Estimates for ideal, clean interfaces

formula & functional & remark & result \\
\hline
Fm-3m Pd(111) on P-3m1 Ni2In3(01-11) & ML-predicted r2SCAN+rVV10 & - & ideal work of separation (W$_{sep}$) 3.06 J/m^2 \\
sodium(100) [Im$\bar{3}$m] on a lanthanum oxysulfide (0001) [P$\bar{3}$m1] substrate & ML-predicted r2SCAN+rVV10 & this method failed a lab check: work of separation & ideal work of separation (W$_{sep}$) 0.38 J/m^2 \\
tantalum nitride (100) [Fm$\bar{3}$m] on a praseodymium oxytelluride (101) [I4/mmm] substrate & ML-predicted r2SCAN+rVV10 & this method failed a lab check: work of separation & ideal work of separation (W$_{sep}$) 1.02 J/m^2 \\
nickel disilicide (111) [Fm$\bar{3}$m] on a bismuth ruthenate (111) [Fd$\bar{3}$m] substrate & ML-predicted r2SCAN+rVV10 & - & ideal work of separation (W$_{sep}$) 3.5 J/m^2 \\
P4/mcc TaTe4(110) on Fm-3m Ir(110) & ML-predicted r2SCAN+rVV10 & - & ideal work of separation (W$_{sep}$) 2.25 J/m^2 \\
gold(110) [Fm$\bar{3}$m] on a tantalum triselenide (10$\bar{2}$) [P2$_{1}$/m] substrate & ML-predicted r2SCAN+rVV10 & - & ideal work of separation (W$_{sep}$) 0.94 J/m^2 \\
Ti$_{2}$AlC(0001) [P6$_{3}$/mmc] on a molybdenum monoboride (001) [I4$_{1}$/amd] substrate & ML-predicted r2SCAN+rVV10 & - & ideal work of separation (W$_{sep}$) 5.28 J/m^2 \\
P63mc PbI2(0001) on P4/nmm LaOF(101) & ML-predicted r2SCAN+rVV10 & - & ideal work of separation (W$_{sep}$) 0.23 J/m^2 \\
P63/m Nb3Se4(10-10) on Pnma GeS(001) & ML-predicted r2SCAN+rVV10 & this method failed a lab check: work of separation & ideal work of separation (W$_{sep}$) 1 J/m^2 \\
YMg(110) [Pm$\bar{3}$m] on a potassium fluoride (100) [Fm$\bar{3}$m] substrate & ML-predicted r2SCAN+rVV10 & this method failed a lab check: work of separation & ideal work of separation (W$_{sep}$) 0.49 J/m^2 \\
titanium monoboride (101) [Pnma] on a lanthanum copper oxysulfide (101) [P4/nmm] substrate & ML-predicted r2SCAN+rVV10 & this method failed a lab check: work of separation & ideal work of separation (W$_{sep}$) 2.51 J/m^2 \\
Pd$_{7}$Se$_{2}$(10$\bar{1}$) [P2$_{1}$/c] on a Cr$_{5}$B$_{3}$(101) [I4/mcm] substrate & ML-predicted r2SCAN+rVV10 & - & ideal work of separation (W$_{sep}$) 4.01 J/m^2 \\
potassium(110) coating on lead fluoride (111) (fluorite type) & ML-predicted r2SCAN+rVV10 & this method failed a lab check: a work of adhesion's change between two substrates & separation work 0.59 J/m^2 \\
TiRe(100) [Pm$\bar{3}$m] on a scandium digermanide (010) [Cmcm] substrate & ML-predicted r2SCAN+rVV10 & - & ideal work of separation (W$_{sep}$) 4.29 J/m^2 \\
lead(111) coating on Hf-terminated strontium hafnate (010) (orthorhombic perovskite type) & ML-predicted r2SCAN+rVV10 & this method failed a lab check: a work of adhesion's change between two substrates & separation work 0.62 J/m^2 \\
Fd-3m LuIr2(111) on Fd-3m YRh2(111) & ML-predicted r2SCAN+rVV10 & - & ideal work of separation (W$_{sep}$) 5.06 J/m^2 \\
lanthanum monosulfide (100) [Fm$\bar{3}$m] on a tantalum monoboride (111) [Cmcm] substrate & ML-predicted r2SCAN+rVV10 & - & ideal work of separation (W$_{sep}$) 1.81 J/m^2 \\
diplatinum silicide (100) [I4/mmm] on a thallium indium diselenide (211) [I4/mcm] substrate & ML-predicted r2SCAN+rVV10 & this method failed a lab check: work of separation & ideal work of separation (W$_{sep}$) 1.05 J/m^2 \\
tantalum disilicide (10$\bar{1}$0) [P6$_{4}$22] on a BaAgSb(10$\bar{1}$0) [P6$_{3}$/mmc] substrate & ML-predicted r2SCAN+rVV10 & this method failed a lab check: work of separation & ideal work of separation (W$_{sep}$) 1.54 J/m^2 \\
P-3m1 ThCu2P2(0001) on Pm-3m PbTiO3(110) & ML-predicted r2SCAN+rVV10 & - & ideal work of separation (W$_{sep}$) 0.68 J/m^2 \\
YGe(010) [Cmcm] on a nickel arsenide (10$\bar{1}$1) [P6$_{3}$/mmc] substrate & ML-predicted r2SCAN+rVV10 & - & ideal work of separation (W$_{sep}$) 2.52 J/m^2 \\
NbGa$_{3}$(001) [I4/mmm] on an yttrium tantalate (001) [P2/c] substrate & ML-predicted r2SCAN+rVV10 & this method failed a lab check: work of separation & ideal work of separation (W$_{sep}$) 1.63 J/m^2 \\
Fm-3m Ir(111) on P4/mmm NbIr(101) & ML-predicted r2SCAN+rVV10 & - & ideal work of separation (W$_{sep}$) 5.18 J/m^2 \\
Pnnm Bi2O2S(021) on R-3m Ba2NF(01-12) & ML-predicted r2SCAN+rVV10 & - & ideal work of separation (W$_{sep}$) 1.22 J/m^2 \\
nickel(111) coating on lanthanum gallate (120) (orthorhombic perovskite type) & ML-predicted r2SCAN+rVV10 & this method failed a lab check: a work of adhesion's change between two substrates & separation work 1.54 J/m^2 \\
SrTl(110) [Pm$\bar{3}$m] on a ScAlN$_{2}$(010) [Pmc2$_{1}$] [wurtzite (10-10)] substrate & ML-predicted r2SCAN+rVV10 & this method failed a lab check: work of separation & ideal work of separation (W$_{sep}$) 1.39 J/m^2 \\
Pm-3m ZrRu(110) on P-421c Pd4Se(100) & ML-predicted r2SCAN+rVV10 & - & ideal work of separation (W$_{sep}$) 4.25 J/m^2 \\
SrN$_{2}$O$_{6}$(100) [Pa$\bar{3}$] on a strontium orthotitanate (001) [I4/mmm] substrate & ML-predicted r2SCAN+rVV10 & - & ideal work of separation (W$_{sep}$) 0.44 J/m^2 \\
Pm-3m RbGeI3(100) on Fm-3m MgO(100) & ML-predicted r2SCAN+rVV10 & - & ideal work of separation (W$_{sep}$) 0.24 J/m^2 \\
Pmn21 WTe2(001) on I4/mcm W5Si3(110) & ML-predicted r2SCAN+rVV10 & - & ideal work of separation (W$_{sep}$) 1.14 J/m^2 \\
gallium(111) [Cmce] on a sodium peroxide (10$\bar{1}$0) [P$\bar{6}$2m] substrate & ML-predicted r2SCAN+rVV10 & this method failed a lab check: work of separation & ideal work of separation (W$_{sep}$) 1.25 J/m^2 \\
Im-3m Fe(110) on F-43m CdSe(110) & ML-predicted r2SCAN+rVV10 & this method failed a lab check: work of separation & ideal work of separation (W$_{sep}$) 1.68 J/m^2 \\